- Zn2Cu7Sc3 [R-3m]: ML-DFT-r2SCAN formation energy from the elements -0.23 eV/atom
- In7Ga12As2Au15Se3 [P1]: ML-r2SCAN+rVV10 formation energy from the elements -0.26 eV/atom